{"compound": "K4Bi2O5", "space_group": "P-1, No. 2", "method": "ML-r2SCAN meta-GGA", "high-frequency dielectric constant ε∞ (r2SCAN)": 3.29}
{"compound": "RbHgO(AsO4)", "space_group": "P212121", "method": "ML-HSE06 hybrid DFT", "high-frequency dielectric constant": 2.83}
{"compound": "RhSi2BP4", "space_group": "I-42m, No. 121", "method": "ML-HSE06+D3", "high-frequency dielectric constant": 14.1}
{"compound": "Rb2NaUTe4", "space_group": "P2/m", "method": "ML-r²SCAN+rVV10 and PBEsol+U", "high-frequency dielectric constant": 8.2}
{"compound": "AlSnAsO4", "space_group": "R3m", "method": "ML-HSE06 hybrid DFT", "high-frequency dielectric constant": 3.99}
{"compound": "Li3Fe2(PO4)3 (lithium iron(III) phosphate)", "space_group": "R-3, No. 148", "method": "ML-r²SCAN+U and HSE06", "high-frequency dielectric constant": 3.07}
{"compound": "Ba3Tl2InI6Cl3F2", "space_group": "P-1, No. 2", "method": "ML-HSE06 hybrid DFT", "high-frequency dielectric constant": 3.79}
{"compound": "K2PdSi5S12", "space_group": "P4/nbm, No. 125", "method": "ML-r2SCAN meta-GGA", "high-frequency dielectric constant": 4.06}
{"compound": "Ca2ScSb3Te8", "space_group": "P21/m", "method": "ML-r2SCAN meta-GGA", "high-frequency dielectric constant": 15.0}
{"compound": "VO(PO4) (vanadyl phosphate)", "space_group": "Pnma, No. 62", "method": "ML-r2SCAN meta-GGA", "high-frequency dielectric constant ε∞ (r2SCAN)": 4.02}
{"compound": "Mg2CoCu8O11", "space_group": "Pca21", "method": "ML-HSE06 hybrid DFT", "high-frequency dielectric constant": 4.94}
{"compound": "MgAl2SnP4", "space_group": "I-42m", "method": "ML-r²SCAN and r²SCAN+rVV10", "high-frequency dielectric constant": 7.89}
{"compound": "Mg3RuO5", "space_group": "Cc", "method": "ML-HSE06 hybrid DFT", "high-frequency dielectric constant": 4.53}
{"compound": "CuScSe2", "space_group": "P3m1", "method": "ML-HSE06 hybrid DFT", "high-frequency dielectric constant": 8.8}
{"compound": "BaYGaO4", "space_group": "P2_1/c, No. 14", "method": "ML-HSE06 hybrid DFT", "high-frequency dielectric constant": 3.53}
{"compound": "CaSiO3 (calcium metasilicate)", "space_group": "Cc, No. 9", "method": "ML-r2SCAN meta-GGA", "high-frequency dielectric constant ε∞ (r2SCAN)": 2.63}
{"compound": "Ni4Ti3Ge3O16", "space_group": "R32, No. 155", "method": "ML-r2SCAN meta-GGA", "high-frequency dielectric constant ε∞ (r2SCAN)": 4.66}
{"compound": "Cu2Ca(PO4)2", "space_group": "P1, No. 1", "method": "ML-r²SCAN and HSE06", "high-frequency dielectric constant": 3.04}
{"compound": "Ba3Nb4Si3O19", "space_group": "P-3m1, No. 164", "method": "ML-r2SCAN meta-GGA", "high-frequency dielectric constant": 4.14}
{"compound": "Pt9SiP20", "space_group": "P2_1/c, No. 14", "method": "ML-r2SCAN meta-GGA", "high-frequency dielectric constant ε∞ (r2SCAN)": 18.4}
{"compound": "LiAlGeSiN4", "space_group": "Pc", "method": "ML-r2SCAN meta-GGA", "high-frequency dielectric constant ε∞ (r2SCAN)": 4.38}
{"compound": "MgAl3In3Cu2S11", "space_group": "P3_1, No. 144", "method": "ML-r²SCAN and r²SCAN+rVV10", "high-frequency dielectric constant": 5.64}
{"compound": "CoZn2Ti2O7", "space_group": "Imm2", "method": "ML-HSE06 hybrid DFT", "high-frequency dielectric constant": 4.54}
{"compound": "Bi2FeF8", "space_group": "C2/m, No. 12", "method": "ML-HSE06 hybrid DFT", "high-frequency dielectric constant": 2.87}
{"compound": "CdGa4Sb4S", "space_group": "I-4, No. 82", "method": "ML-r2SCAN meta-GGA", "high-frequency dielectric constant ε∞ (r2SCAN)": 13.8}
{"compound": "Tl2SnAs2S6", "space_group": "P-3", "method": "ML-r2SCAN meta-GGA", "high-frequency dielectric constant": 7.56}
{"compound": "La2GeTe4", "space_group": "P21/m", "method": "ML-HSE06, on the structure from r²SCAN+rVV10", "electronic contribution to the relative permittivity at the HSE06 level": 12.1}
{"compound": "Er2O2(SeO4)", "space_group": "C2/c", "method": "ML-HSE06 hybrid DFT", "high-frequency dielectric constant": 3.60}
{"compound": "Mn2InSc3Se8", "space_group": "R-3m, No. 166", "method": "ML-r²SCAN and HSE06", "high-frequency dielectric constant": 7.16}
{"compound": "Ta2Ir2InSb", "space_group": "I-42d, No. 122", "method": "ML-HSE06 hybrid DFT", "high-frequency dielectric constant": 16.0}
{"compound": "ordered Mg0.5Zn0.5Te0.5S0.5", "space_group": "R3m, No. 160", "method": "ML-HSE06 hybrid DFT", "high-frequency dielectric constant": 5.44}
{"compound": "ordered Hg0.5Cd0.5S", "space_group": "P3m1, No. 156", "method": "ML-HSE06 hybrid DFT", "high-frequency dielectric constant": 6.36}